| Crystal | Symmetry | Functional | Estimated band gap [eV] |
|---|---|---|---|
| orthorhombic Cr₃Na₂BaSb₃O₁₈ | Pmc2₁, no. 26 | ML-HSE06 | 1.63 |